crystal	symmetry	method	bulk modulus [GPa]
Au2Hf6N5	R-3m	ML-r²SCAN	219
Cu2ZrO3	P21/c	ML-r²SCAN	98
TiV2Ni6	Immm	ML-r²SCAN	219
tetragonal Re3TcSb2Al2Si4	#99	ML-r²SCAN	202
Y3V3N8	P-62m	ML-r²SCAN	154
monoclinic U3Pd20Si6	#15	ML-r²SCAN	159
triclinic Cs2SnTe3	#2	ML-r2SCAN+rVV10	11.5
monoclinic Sn2TeSe	#6	ML-r2SCAN+rVV10	32.3